Estimated by a model fitted to DFT

| Crystal | Theory | W_sep [J/m²] |
|---|---|---|
| I4/mcm Zr2Si(101) on Fm-3m TiC(100) | estimated r²SCAN+rVV10 | 2.49 |